A fitted model's guesses for possibly hypothetical materials (not first-principles results)

We ran ML-r²SCAN+rVV10 shifted to the HSE06 gap on O11 S2 Ta2 (R3̄m, no. 166) and found that its birefringence at 589 nm is 0.043.

We ran ML-r²SCAN+U shifted to the HSE06 gap on Fe1 K1 O7 P2 (P2₁/c, no. 14) and found that its refractive index at long wavelengths is 1.67.

We ran ML-r²SCAN+rVV10 shifted to the HSE06 gap on Fe1 Li1 S1 Se1 (Pna2₁, no. 33) and found that its Abbe number is 5.03.

We ran ML-HSE06 + spin-orbit coupling on the junction between InₓAl₁₋ₓP (x = 0.0625) and magnesium sulfide grown on GaAs₀.₈₁₂₅Sb₀.₁₈₇₅(110) and found that its estimated second layer's gap is 4.27 eV.